Estimates for ideal, clean interfaces

When P21212 Pd7Se4(100) on Im-3m Fe(100) is calculated with ML-estimated r2SCAN+rVV10, the work per unit area to separate the interface into two free surfaces is 2.7 J/m².
We ran ML-estimated r2SCAN+rVV10 on CrB-type TaB(001) deposited on tetragonal Zr<sub>5</sub>Te<sub>4</sub>(110) and found that its work per unit area to separate the interface into two free surfaces is 2.1 J/m².
We ran ML-estimated r2SCAN+rVV10 on hexagonal LiPd(10-10) deposited on tetragonal Ta<sub>2</sub>B(101) and found that its work per unit area to separate the interface into two free surfaces is 4 J/m².
When cubic TbHg(100) deposited on B2 YbIn(100) is calculated with ML-estimated r2SCAN+rVV10, the work per unit area to separate the interface into two free surfaces is 2.8 J/m².
When Pnma NiGe(001) on I-42m Zr3GeO8(001) is calculated with ML-estimated r2SCAN+rVV10 (remark: this method failed a lab check: work of separation), the work per unit area to separate the interface into two free surfaces is 0.9 J/m².
When Zn(0001) on CaO(001) (rock salt structure) is calculated with ML-estimated r2SCAN+rVV10 (remark: this method failed a lab check: a work of adhesion's change between two substrates), the reversible work per unit area to separate the interface into two free surfaces is 0.8 J/m².
We ran ML-estimated r2SCAN+rVV10 on orthorhombic CaBr<sub>2</sub>(110) deposited on orthorhombic Rb<sub>2</sub>PtS<sub>2</sub>(013) and found that its work per unit area to separate the interface into two free surfaces is 0.7 J/m².
We ran ML-estimated r2SCAN+rVV10 on triclinic Mg<sub>2</sub>V<sub>2</sub>O<sub>7</sub>(001) deposited on trigonal BaSb<sub>2</sub>O<sub>6</sub>(10-11) and found that its work per unit area to separate the interface into two free surfaces is 0.9 J/m².